According to ML-r²SCAN, NbAu$_{2}$ in contact with α-Ga$_{2}$O$_{3}$ (0001) has an interface energy per unit area of 0.01 J m⁻².
At the ML-r²SCAN level, Cr$_{3}$Ge in contact with 4H-SiC (000$\bar{1}$) shows an interface energy per unit area of 2.48 J m⁻².